These calculated values have been blurred a little, so none is exact

HfO2 (hafnium dioxide) (Pca2_1), Si–N complex (Si_{Hf}–N_{O}) | approximate hybrid DFT (HSE06) | E_bind (neutral pair from neutral constituents, energy released on pairing) 0.81 eV